Estimates, from a fitted model

# ML-estimated band gap [electron volts]; ML-estimated static dielectric constant; ML-estimated coefficient of thermal conductivity [W/mK]; ML-estimated Young's modulus E [GPa]; ML-estimated volume per atom [Å³/atom]
GaP0.7Sb0.3 = 1.71, 13, 15, 115, 22
Bi2S2.6O0.4 (P2_1/c) = 0.97, 110, 0.8, 59, 24
LaY8H24PdCl5 = 2.10, 14, 2.4, 82, 12.3
K0.8Rb0.2NdSiS4 = 3.49, 11, 1.1, 39.0, 25
AlHgLa3S7 = 2.71, 16, 0.75, 73, 24
KCr0.1Bi0.9Se2 = 0.81, 30, 0.62, 43.2, 30
CsLaCdSe3 = 2.74, 11, 0.73, 31.8, 33
Ba3AlS4F = 3.92, 13, 1.0, 66, 25
Al4SnS7 = 3.38, 14, 1.5, 48.1, 23
Ba1.3792Sr0.3448H2.447Cl = 3.32, 10, 1.6, 51, 20
Mn4S3 = 1.66, 14, 2.7, 92, 16.6
BaCa2N2 = 2.06, 25, 2.3, 77, 21
EuAsO3 (P21/c) = 2.27, 13, 3.9, 115, 13.9
Ba2LaInSe5 = 2.31, 16, 0.66, 55, 30
Tl6Co(TeO5)2 = 2.22, 19, 0.9, 53, 16.9
K2Ga3AgTe6 = 1.14, 12, 0.69, 31.3, 32
Zn2Ge2PAs3 = 1.44, 14, 5.5, 106, 22
Si(HgSe2)2 = 1.61, 18, 0.62, 45.7, 26
RbCdN = 0.74, 14, 4.1, 59, 21
AgIn0.98Ga0.02Se2 = 1.28, 10, 0.9, 38.1, 27
RbHgSbS3 = 2.20, 17, 0.52, 28.0, 28
La0.6Y0.4F3 = 9.01, 12, 2.8, 108, 13.5
Be4Te0.97S0.03O7 = 4.17, 9, 11, 273, 9.2
Sn0.2Te0.08Pb0.8Se0.92 = 0.09, 280, 0.9, 65, 29
BaBi0.8Al0.2ClO2 = 3.61, 14, 1.0, 55, 21
SrMgGeSe4 = 2.41, 10, 1.0, 48.1, 27
Bi2Se2.35Te0.65 = 0.27, 100, 1.0, 50.1, 30
Mn2.55Co0.45WO6 (R3) = 2.51, 21, 2.3, 130, 11.5
K4LiCl0.1I0.9O6 = 3.40, 8, 1.1, 53, 15.7
CsSiPbO3F = 4.41, 14, 1.1, 54, 18.4
Ge0.05Si0.95O2 (Cc) = 7.86, 4.3, 4.6, 71, 13.7
La0.38Ba0.62TiO3 = 3.34, 160, 2.0, 208, 12.8